ML-r2SCAN+rVV10 gives ZnBaAs4S8 [P6_3/m] a bulk modulus of 26.9 GPa.
ML-GW (G0W0 from r2SCAN) gives GaRbF3 [Fm-3m] an estimated band gap of 7.23 eV.
ML-r2SCAN+rVV10 with HSE06 band edges predicts that Fm-3m HoAs(100) on I4/mmm Pr2O2Te(101) (remark: this method failed a lab check; 4f levels left out) has an electron barrier of 1.54 eV.
ML-r2SCAN with HSE06 band edges gives Y on Ca's site in CaZnAsF [P4/nmm] (remark: further charges may be stable) a transition level above valence band (+1/0) of 1.67 eV.
ML-r2SCAN+rVV10 on a learned potential's paths gives Va_Te migration in GeSc2Te4 [R-3m] (ion charge: -2, path: the easiest) a migration barrier of 1.39 eV.
ML-r2SCAN+rVV10 gives MnNaTeH [P-6m2] a hole mass of 0.97 m_e.
ML-r2SCANh gives In2MgCu2S5 [P23] an estimated band gap of 1.47 eV.
ML-HSE06 + SOC gives the In0.1875Al0.0625Ga0.75As/AlAs0.5625P0.4375 heterojunction grown on GaAs(001) (remark: this method failed a lab check) an electron barrier from the first layer into the second of 0.03 eV.
ML-HSE06 on a learned potential's paths predicts that La migration by the vacancy mechanism in LaBiO4 [I41/a] (charge: 2, path: the easiest) has a migration barrier of 2.40 eV.
ML-r2SCAN0 predicts that neutral Va_O in Sn2Sr3O7 [Cmc2_1] (O-rich) has a formation energy of 4.62 eV.
ML-r2SCAN+rVV10 with HSE06 band edges gives RuAl(110) on Ta2O5(110) (B-type pentoxide structure) an electron barrier of 1.63 eV.
an ML model of a dielectric-dependent hybrid + SOC predicts that the Ba0.5Ca0.5HfO3/SrSnO3 heterojunction grown on BaSn0.75Ge0.25O3(001) (remark: this method failed a lab check) has an electron barrier from the first layer into the second of -1.98 eV.
ML-r²SCAN predicts that UCe2S6 [P2_12_12_1] (temperature: 300) has a mean lattice thermal conductivity with one isotope of each element at 300 K by the Boltzmann equation in r2SCAN of 1.43 W/(m K).
ML-r²SCAN gives a Ba3Cu/a-ZrO2 gate stack (remark: a learned potential made the glass; this method failed a lab check) an effective work function of 3.54 eV.
ML-r2SCAN+rVV10 predicts that C20H10O18Bi2 [P-1] has an estimated band gap of 2.91 eV.
ML-r2SCAN with HSE06 band edges gives Va_Be in BeSr2N2 [I4/mmm] (optimal growth conditions for forming the defect) (remark: further charges may be stable) a formation energy with Fermi level in mid gap of 1.30 eV.
ML-r²SCAN gives the (20-21) surface of ZrZnSi [P-62m] a surface energy of 1.56 J/m2.
ML-r2SCAN+rVV10 and HSE06 gives Zn2PbK2Se4 [P-62m] an electronic permittivity of 5.93.
ML-r2SCAN+rVV10 gives amorphous Si70Se15Al15 oxide (remark: a learned potential made the glass) a density of 2.55 g/cm³.
ML-r2SCAN+rVV10 predicts that cubic CdS(110) covered by β-Co(111) (remark: this method failed a lab check) has a work of separation of 1.58 J/m².
ML-r²SCAN predicts that GaCrMn2 [Pmn2_1] has a bulk modulus of 84 GPa.
ML-HSE predicts that amorphous Sb22S66Te12 (remark: a learned potential made the glass) has an estimated gap without tail states of 1.68 eV.
ML-r2SCAN+rVV10 gives PaHN2 [R3m] a hole mass of 1.02 m_e.
ML-HSE predicts that AlIn2K3Te6 [F-43m] has an estimated band gap of 1.50 eV.
ML-HSE06 + SOC gives the AlAs0.375P0.625/AlAs0.5P0.5 heterojunction grown on GaP(001) (remark: this method failed a lab check) an electron barrier from the first layer into the second of 0.02 eV.
ML-DD-r2SCANH with spin-orbit coupling predicts that Ga2AlSr4GeN7 [Pmn2_1] has an estimated band gap of 3.30 eV.
ML-r2SCAN and r2SCAN+rVV10 predicts that BaDyLiSe3 [Cmcm] has a static dielectric constant of 13.5.
ML-r2SCAN with HSE06 band edges predicts that Ca_i in MgCa5Te6 [C2/m] (optimal growth conditions for forming the defect) (remark: further charges may be stable) has a formation energy with Fermi level in mid gap of 1.85 eV.
ML-r2SCAN+rVV10 with HSE06 band edges predicts that α-In2Se3 monolayer (tetrahedral In down) contacted by HfN(100) (remark: this method failed a lab check) has an electron barrier of 0.02 eV.
ML-r2SCAN+rVV10 predicts that Au2TlSb2 [C2/m] has a bulk modulus of 59 GPa.
ML-r2SCAN+rVV10 gives HfS2 monolayer contacted by RuAl(110) a unrelaxed work of separation of 1.61 J/m².
ML-r²SCAN predicts that AlNa2BAs2H2 [Pmc2_1] has a hole mass of 0.71 m_e.